Surrogate-model predictions

Task: estimate the estimated r²SCAN+rVV10 result for hexagonal Be (0001) grown on orthorhombic PtGe (101).
Answer: W_sep 2.71 J/m2